Surrogate-model predictions

Crystal & Theory & Remark & Work of separation [J/m^2] \\
\hline
P63/mmc Pt2B(0001) on Immm LiC(112) & ML-r2SCAN+rVV10 & this method failed a lab check: work of separation & 1.99 \\
HfS3 (001) (P2_1/m) covered by PtAs2 (110) (Pa-3) & ML-r2SCAN+rVV10 & - & 0.4 \\
Co (0001) (P6_3/mmc) covered by SrGa4 (101) (I4/mmm) & ML-r2SCAN+rVV10 & - & 3.02 \\
Cmcm NiB(110) on R-3m CaGa2As2(11-20) & ML-r2SCAN+rVV10 & this method failed a lab check: work of separation & 2.02 \\
Cu2GeSe3 (010) (Cc) covered by InGaP2 (112) (P-4m2) [zincblende (110)] & ML-r2SCAN+rVV10 & - & 1.52 \\
Os (0001)/Al-terminated V2AlC (0001) & ML-r2SCAN+rVV10 & this method has passed no lab check, and failed one on pairs that react & 4.65 \\
I-42m V3S(101) on Im-3m Nb(110) & ML-r2SCAN+rVV10 & - & 3.97 \\
LiZnN (110) (F-43m) covered by FeNi (001) (P4/mmm) & ML-r2SCAN+rVV10 & this method failed a lab check: work of separation & 2.75 \\
Pm-3m HoTl(110) on Pmmn Cu3Sn(100) & ML-r2SCAN+rVV10 & - & 2.09 \\
FeSe2 (010) (Pnnm) covered by GaF3 (10-14) (R-3c) & ML-r2SCAN+rVV10 & - & 1 \\
P21/c Pd7Se2(001) on P42/n Hf3Ge(100) & ML-r2SCAN+rVV10 & - & 4.29 \\
LiCl (100) (Fm-3m) covered by NbO (100) (Pm-3m) & ML-r2SCAN+rVV10 & this method failed a lab check: work of separation & 0.53 \\